ML-r²SCAN predicts that the (0 1 0) surface of orthorhombic Nb3Rh (#63) has a WF of 4.39 eV. ML-r2SCAN+rVV10 predicts that amorphous 63ZrO2·16.4Al2O3·10.3Li2O·10.3P2O5 (remark: a learned potential made the glass) has an E of 110 GPa.